Machine-learning estimates, not calculations

## antifluorite Ir₂P(110) on rhombohedral LiCoO₂(101̄4)
ML-estimated r2SCAN+rVV10 results
remark: this method failed a lab check: work of separation
work of separation: 1.52 J/m²

## Co$_{2}$FeAl(110) on a MoB$_{2}$(10$\bar{1}$4) substrate
ML-estimated r2SCAN+rVV10 results
work of separation: 3.61 J/m²

## MgCu$_{2}$(111) on a GaF$_{3}$(0001) substrate
ML-estimated r2SCAN+rVV10 results
remark: this method failed a lab check: work of separation
work of separation: 3.37 J/m²

## Fe$_{3}$Al(111) on a RbTmO$_{2}$(0001) substrate
ML-estimated r2SCAN+rVV10 results
remark: this method failed a lab check: work of separation
work of separation: 0.35 J/m²

## Pm-3m SrMg(100) on Fm-3m LiBr(100)
ML-estimated r2SCAN+rVV10 results
remark: this method failed a lab check: work of separation
work of separation: 0.35 J/m²

## P-6m2 TaN(10-10) on Fm-3m CaS(100)
ML-estimated r2SCAN+rVV10 results
remark: this method failed a lab check: work of separation
work of separation: 0.51 J/m²

## anatase-structured TiO$_{2}$(101) covered by Ce(001)
ML-estimated r2SCAN+rVV10 results
remark: this method failed a lab check: a work of adhesion's change between two substrates
work of separation: 2.36 J/m²

## NdGa$_{2}$(0001) on a Rh(111) substrate
ML-estimated r2SCAN+rVV10 results
work of separation: 4.18 J/m²

## tetragonal PbTiO$_{3}$(100) on a LaGaO$_{3}$(100) substrate
ML-estimated r2SCAN+rVV10 results
work of separation: 1.87 J/m²

## AuSn(10$\bar{1}$0) on a HfSe$_{2}$(0001) substrate
ML-estimated r2SCAN+rVV10 results
remark: this method failed a lab check: work of separation
work of separation: 0.42 J/m²

## P-3m1 SnS2(0001) on I4/mmm Rb2HgO2(101)
ML-estimated r2SCAN+rVV10 results
work of separation: 0.21 J/m²

## Pm-3n Nb3Au(110) on Fd-3m Bi2Ru2O7(110)
ML-estimated r2SCAN+rVV10 results
work of separation: 4.88 J/m²

## P-6m2 MoP(0001) on Cmce CoGe2(201)
ML-estimated r2SCAN+rVV10 results
work of separation: 4.35 J/m²

## MgCu$_{2}$(110) on a Pd$_{3}$Sn(111) substrate
ML-estimated r2SCAN+rVV10 results
work of separation: 2.73 J/m²

## R32 Ni3Se2(01-12) on Cc Cu2SiS3(010)
ML-estimated r2SCAN+rVV10 results
remark: this method failed a lab check: work of separation
work of separation: 0.28 J/m²

## Cmc21 Cs2S3(110) on R-3m KHoS2(0001)
ML-estimated r2SCAN+rVV10 results
work of separation: 0.51 J/m²

## Pd$_{2}$Si(10$\bar{1}$0) on a body-centered cubic W(110) substrate
ML-estimated r2SCAN+rVV10 results
work of separation: 4.49 J/m²

## Fm-3m Na2O(110) on P-3m1 Mg3Sb2(0001)
ML-estimated r2SCAN+rVV10 results
work of separation: 1.58 J/m²

## Zr$_{3}$Si(100) on a SiS$_{2}$(110) substrate
ML-estimated r2SCAN+rVV10 results
remark: this method failed a lab check: work of separation
work of separation: 2.05 J/m²

## Ta$_{5}$B$_{6}$(010) on a hexagonal MoS$_{2}$(0001) substrate
ML-estimated r2SCAN+rVV10 results
remark: this method failed a lab check: work of separation
work of separation: 0.46 J/m²

## TmIn$_{3}$(111) on a NiSb(10$\bar{1}$0) substrate
ML-estimated r2SCAN+rVV10 results
work of separation: 1.44 J/m²

## Zr$_{5}$Al$_{3}$C(0001) on a CdBr$_{2}$(0001) substrate
ML-estimated r2SCAN+rVV10 results
remark: this method failed a lab check: work of separation
work of separation: 1.02 J/m²

## NdSe$_{2}$(100) on a VFeSb(100) substrate
ML-estimated r2SCAN+rVV10 results
work of separation: 1.88 J/m²

## SrTl(111) on a TbZn(110) substrate
ML-estimated r2SCAN+rVV10 results
work of separation: 1.59 J/m²